## MgRu2Ag2 (P4/mbm)
ML-r2SCAN meta-GGA results
G: 48.5 GPa

## Ag, dilute solid solution of scandium
ML-r2SCAN meta-GGA results
solution energy relative to the elemental solute: -0.50 eV

## Y₀.₈Ge₀.₂O₁.₆Ti₀.₄/GaN heterojunction
ML-r²SCAN with hybrid band edges results
remark: a learned potential made the glass; this method failed a lab check
conduction-band offset ΔEc (insulator relative to the semiconductor): 1.24 eV

## Zr(0001)/Al₂O₃(0001) (corundum type)
ML-r²SCAN+rVV10 results
remark: this method failed a lab check
ideal work of separation: 1.96 J/m2

## CdGaAlSiP4 (P2221), (120) surface
ML-r2SCAN meta-GGA results
ionization energy: 5.64 eV

## Zr₃Ti₂Al₄ (C2/m, monoclinic)
ML-r2SCAN meta-GGA results
intraband plasma frequency: 2.00 eV

## Rb₃V₂O₄ (Pnma, orthorhombic)
ML-r²SCAN+rVV10 results
electron effective mass: 7.0 m₀

## Sc₇Ir₆Pt₃Se₃(100) surface (Pm3̄m, cubic)
ML-r2SCAN meta-GGA results
surface energy σ: 0.89 J/m2